{"compound": "HfSiS/1L ZrSe2 contact", "method": "ML-r²SCAN+rVV10", "unrelaxed work of separation W_sep [J/m^2]": 0.3}
{"compound": "Cu2Se3", "space_group": "Pnnm", "method": "ML-r²SCAN+rVV10", "estimated E_gap [eV]": 0.0}
{"compound": "Zr4ON4", "space_group": "I4/m", "system": "(001) face", "method": "ML-r²SCAN", "electron work function [eV]": 2.5}
{"compound": "Mn5Ge3 on 4H-SiC(000-1)", "method": "ML-r²SCAN with HSE06 band edges", "remark": "this method failed a lab check", "electron barrier height [eV]": 1.4}
{"compound": "TaC(100)/1L SnSe contact", "method": "ML-r²SCAN+rVV10", "unrelaxed work of separation W_sep [J/m^2]": 0.9}
{"compound": "Ta(110)–TaC(001) interface", "method": "ML-r²SCAN+rVV10", "remark": "this method failed a lab check", "work of separation (WoS) [J/m^2]": 3.8}
{"compound": "Ac3N3Br3Sr3", "space_group": "Cmc2_1", "method": "ML-r²SCAN+rVV10", "B0 [GPa]": 46}
{"compound": "Ir4Ge3B", "space_group": "Pm", "method": "ML-r²SCAN", "ωp [eV]": 4.0}
{"compound": "BiRbSi2S6", "space_group": "P2_1", "method": "ML-r²SCAN+rVV10", "hole effective mass [m₀]": 3}
{"compound": "UAgKBr6", "space_group": "P-31c", "method": "ML-r²SCAN+U", "hole effective mass [m₀]": 12}
{"compound": "PtPd3Ag6Ga4Sr10", "space_group": "P3m1", "method": "ML-r²SCAN", "ωp [eV]": 2.6}
{"compound": "In2AsP", "space_group": "I-42d", "system": "neutral arsenic vacancy (V_As), μ_As at the As-rich limit", "method": "ML-r²SCAN", "formation energy E_f [eV]": 2.9}
{"compound": "Al0.375Ga0.625N/In0.0625Al0.9375N on GaN(0001)", "method": "ML-HSE06 + SOC", "remark": "this method failed a lab check", "conduction band step from Al0.375Ga0.625N to In0.0625Al0.9375N [eV]": 0.6}
{"compound": "amorphous SiTaLaTiOx (Si:Ta:La:Ti = 35:32:20:13)", "method": "ML-r²SCAN", "remark": "a learned potential made the glass", "estimated band gap (tail states included) [eV]": 3.5}
{"compound": "MnCoO2S", "space_group": "Cmcm", "system": "(131) face, from the bulk band edges", "method": "ML-HSE", "ionization potential [eV]": 6.3}
{"compound": "Cr", "space_group": "I-43m", "system": "dilute Si solute", "method": "ML-r²SCAN", "solution enthalpy referenced to the pure solute element [eV]": -0.8}
{"compound": "Pb2TmYO7", "space_group": "Imma", "method": "ML-r²SCAN", "modulus of elasticity in shear [GPa]": 74}
{"compound": "Sc2BeAsSe", "space_group": "P-6m2", "system": "(11-21) surface", "method": "ML-r²SCAN", "γ_surf [J/m^2]": 1.0}
{"compound": "a-ZrO2/PtRh interface", "method": "ML-r²SCAN", "remark": "a learned potential made the glass; this method failed a lab check", "effective work function (EWF) [eV]": 5.0}
{"compound": "HgSrO2", "space_group": "P2_1/m", "system": "(001) face, from the bulk band edges", "method": "ML-HSE", "ionization potential [eV]": 5.8}
{"compound": "Al4IrNiCo2", "space_group": "R-3m", "method": "ML-r²SCAN", "B0 [GPa]": 185}
{"compound": "Ir2Ba3O7", "space_group": "C2/c", "method": "ML-r²SCAN", "estimated E_gap [eV]": 0.0}
{"compound": "C2/m Ni3Sn4(20-1) on Fm-3m LaN(100)", "method": "ML-r²SCAN+rVV10", "remark": "this method failed a lab check", "work of interfacial separation [J/m^2]": 1.5}
{"compound": "amorphous InHfAlOx (In:Hf:Al = 41:35:24)", "method": "ML-r²SCAN+rVV10", "remark": "a learned potential made the glass", "E-modulus [GPa]": 127}
{"compound": "AlxGa1−xAs (x = 0.5)/InxAl1−xP (x = 0.375) (substrate: GaAs(001))", "method": "ML-HSE06 + SOC", "remark": "this method failed a lab check", "conduction band step from Al0.5Ga0.5As to In0.375Al0.625P [eV]": -0.3}
{"compound": "amorphous Hf50Al44Si6 oxynitride with 30% N", "method": "ML-r²SCAN+rVV10", "remark": "a learned potential made the glass", "E-modulus [GPa]": 164}
{"compound": "Al2YF9", "space_group": "P-3m1", "method": "ML-r²SCAN", "high-frequency dielectric constant ε∞": 1.9}
{"compound": "a-HfSiO4/crystalline Ta interface, with 4.5 interfacial O atoms per nm²", "method": "ML-r²SCAN", "remark": "a learned potential made the glass", "unrelaxed work of separation [J/m^2]": 1.7}
{"compound": "amorphous Se35As13Si14Te38", "method": "an ML model of a learned potential", "mass density (ρ) [g/cm3]": 4.4}
{"compound": "Ga8Be15CdCu8Te32", "space_group": "P-4", "method": "ML-HSEsol", "estimated E_gap [eV]": 1.7}
{"compound": "SrLaAsO", "space_group": "Immm", "system": "substitutional vanadium on the lanthanum site", "method": "ML-HSE", "remark": "further charges may be stable", "(0/-) defect level above the top of the valence band [eV]": 0.7}
{"compound": "La3ZrN4", "space_group": "Cmmm", "method": "ML-r²SCAN", "electrical resistivity at 300 K [μΩ·cm]": 38}